ML-r²SCAN+rVV10 predicts that the (100) surface of Li2MgCd4GeTe8 (I-4m2) has an ionization potential (IP) of 5.39 eV.
ML-r²SCAN+rVV10 predicts that the (100) surface of K2AgP (Cmcm) has an ionization potential (IP) of 1.83 eV.
ML-r²SCAN predicts that the (001) surface of Cd2ZnI6 (Ccce) has an ionization potential (IP) of 6.53 eV.
ML-r²SCAN+rVV10 predicts that the (100) surface of SrLi4Ca3Bi4Mo4O24 (P21) has an ionization potential (IP) of 6.56 eV.
ML-r²SCAN+U predicts that the (100) surface of Sr8Ti5Re3O24 (P4/m) has an ionization potential (IP) of 4.05 eV.
ML-r²SCAN+rVV10 gives the (10-1) surface of Ba2Cu2ThTe5 (C2/m) an ionization potential (IP) of 4.83 eV.
ML-r²SCAN+rVV10 predicts that the (120) surface of BaSc2Te4 (Pnma) has an ionization potential (IP) of 4.90 eV.
ML-r²SCAN+rVV10 predicts that the (011) surface of Nd2Te2S (Immm) (remark: 4f levels left out) has an ionization potential (IP) of 5.60 eV.
ML-r²SCAN+rVV10 predicts that the (01-11) surface of SrCa2MgSi2O8 (P-3) has an ionization potential (IP) of 5.14 eV.
ML-r²SCAN predicts that the (0001) surface of LaTiSbO6 (P-31c) has an ionization potential (IP) of 5.12 eV.
ML-r²SCAN+U+rVV10 predicts that the (103) surface of PrLuO2I2 (P4mm) (remark: 4f levels left out) has an ionization potential (IP) of 5.67 eV.
ML-r²SCAN+rVV10 predicts that the (10-10) surface of zinc(II) sulfide (P63mc) has an ionization potential (IP) of 6.12 eV.